Surrogate-model predictions

* SiC [No. 216], As hopping between interstitial positions, 3C, 1- charge state: estimated DFT-HSE06 migration barrier 1.95 eV